Estimates for ideal, clean interfaces

ZrGe (010) [Pnma]/Rb2TeCl6 (100) [Fm-3m] by ML-r²SCAN+rVV10 (remark: this method failed a lab check: work of separation) => interface separation energy 0.83 J m-2
P63/mmc Re(10-10) on Pm-3m VRh3(110) by ML-r²SCAN+rVV10 => interface separation energy 5.06 J m-2
Ge (111) [Fd-3m]/TlBr (110) [Pm-3m] by ML-r²SCAN+rVV10 => interface separation energy 0.68 J m-2
SnTe (100) [Fm-3m]/BeO2H2 (001) [P212121] by ML-r²SCAN+rVV10 => interface separation energy 0.44 J m-2
Ga (010) bonded to C-ended ζ-Fe2N-structured W2C (110) by ML-r²SCAN+rVV10 (remark: this method has passed no lab check, and failed one on pairs that react) => work of interfacial separation per unit area 2.24 J m-2
PtGe2 (101) [Pnnm]/LiGa (110) [Fd-3m] by ML-r²SCAN+rVV10 => interface separation energy 1.79 J m-2
Fm-3m K2SiF6(111) on P42/mnm TiO2(110) by ML-r²SCAN+rVV10 => interface separation energy 0.23 J m-2
YGa2 (0001) [P6/mmm]/Ta2GaC (0001) [P63/mmc] by ML-r²SCAN+rVV10 => interface separation energy 3.9 J m-2
PtGe (001) [Pnma]/WN (10-10) [P-6m2] by ML-r²SCAN+rVV10 => interface separation energy 1.24 J m-2
Fm-3m NiO(100) on I-42d CdSnAs2(110) by ML-r²SCAN+rVV10 => interface separation energy 0.68 J m-2
TaAs2 (10-1) [C2/m]/CaBr2 (010) [Pnnm] by ML-r²SCAN+rVV10 (remark: this method failed a lab check: work of separation) => interface separation energy 0.39 J m-2
CoGe (100) [C2/m]/PdCoO2 (0001) [R-3m] by ML-r²SCAN+rVV10 => interface separation energy 4.3 J m-2
Pt5Se4 (001) [P21/c]/YB12 (110) [Fm-3m] by ML-r²SCAN+rVV10 => interface separation energy 2.03 J m-2
KI (100) [Fm-3m]/PbTe (110) [Fm-3m] by ML-r²SCAN+rVV10 => interface separation energy 0.27 J m-2
ThNiSn (110) [F-43m]/PbBr2 (101) [Pnma] by ML-r²SCAN+rVV10 => interface separation energy 1.27 J m-2
P63/mmc K3Sb(0001) on R-3c LaAlO3(10-11) by ML-r²SCAN+rVV10 => interface separation energy 0.81 J m-2